Ca4Hf2SeS7 in C2, #5
functional: ML-DFT (r2SCAN)
electronic permittivity by r2SCAN: 5.71